Estimated by a model fitted to DFT

When YB12(100) grown on SrN2O6(100) is calculated with surrogate r2SCAN+rVV10 (remark: this method failed a lab check: work of separation), the work of separation is 1.6 J/m².
We ran surrogate r2SCAN+rVV10 on V(110) on PtCoO2(01−12) (delafossite structure) (remark: this method has passed no lab check, and failed one on pairs that react) and found that its work of separation is 4.6 J/m².